Estimates, from a fitted model

# ML-estimated thermal conductivity [W/(m K)]
CoSi$_2$PbO$_6$, 2.34
GdAs$_2$ [Pnnm, orthorhombic], 2.10
Ba3Mn2CoCu2O10, 1.69
NOF, 1.91
VP3, 9.5
Cr$_2$PbS$_4$, 1.60
Fe$_4$OS$_3$, 3.64
B3Cl9I2Zn, 0.86
BaMnCrSe$_3$F, 1.10